Properties predicted by machine learning for materials that may not exist.

With ML-DFT-r2SCAN, we obtain for ordered Ga<sub>1.5</sub>In<sub>0.5</sub>Co [P4/mmm, no. 123] a ħω_p,min of 3.1 eV.
Calculations on Ru<sub>6</sub>SiZn [P-6m2, no. 187] with ML-DFT-r2SCAN yield a ħω_p,min of 3.6 eV.
Calculations on PdSc<sub>2</sub>Zn<sub>3</sub> [R3m, no. 160] with ML-DFT-r2SCAN yield a ħω_p,min of 3.8 eV.
With ML-DFT-r2SCAN, we obtain for C<sub>2</sub>Ga<sub>2</sub>Ru<sub>2</sub>Se<sub>3</sub>Y<sub>5</sub> [P2<sub>1</sub>/m, no. 11] a ħω_p,min of 1.0 eV.
Calculations on VCoCu [I-4m2] with ML-DFT-r2SCAN yield a ħω_p,min of 2.4 eV.
Calculations on Ni2PbSe4 [C2/m] with ML-DFT-r2SCAN yield a ħω_p,min of 2.4 eV.
Calculations on Mn2RuZnN [P4/mmm] with ML-DFT-r2SCAN yield a ħω_p,min of 2.8 eV.
Calculations on GaS<sub>5</sub>Y<sub>5</sub> [C2/m, no. 12] with ML-r2SCAN+rVV10 yield a ħω_p,min of 1.1 eV.